Zr2Pt3AuGa4 in #115 was studied in ML-r2SCAN meta-GGA, where its intensity reflection coefficient at 450 nm equals 46 %.

Within ML-r2SCAN meta-GGA, Ni5Pd22S24O8 in Pmm2 is found to have an intensity reflection coefficient at 450 nm of 42 %.

Within ML-r2SCAN meta-GGA, NaPt4Si4 in #97 is found to have an intensity reflection coefficient at 450 nm of 44 %.

Within ML-r2SCAN meta-GGA, La2Ga2AuAl in #129 is found to have an intensity reflection coefficient at 450 nm of 55 %.

Within ML-r2SCAN+rVV10, Ba18Ge3Ru3Rh2 in R3m is found to have an intensity reflection coefficient at 450 nm of 43 %.

PtYNi4In2 in #25 was studied in ML-r2SCAN meta-GGA, where its intensity reflection coefficient at 450 nm equals 51 %.

La2RhGa3 in #25 was studied in ML-r2SCAN meta-GGA, where its intensity reflection coefficient at 450 nm equals 46 %.

Within ML-r2SCAN meta-GGA, Tb4Pt3Zn in Pmm2 is found to have an intensity reflection coefficient at 450 nm of 44 %.